Within ML-hybrid DFT (HSE06), NaTlAs₂O₇ in P2₁/c, monoclinic is found to have an estimated band gap of 3.40 eV.
Within ML-hybrid DFT (HSE06), Sr₂P₆O₁₇ in P2₁, monoclinic is found to have an estimated band gap of 7.48 eV.
Within ML-hybrid DFT (HSE06), Mg₃₁ZrC₄₈ in Cm, monoclinic is found to have an estimated band gap of 1.43 eV.
Within ML-hybrid DFT (HSE06), Ba₃SrGe₂O₉ in P3̄m1, trigonal is found to have an estimated band gap of 0.00 eV.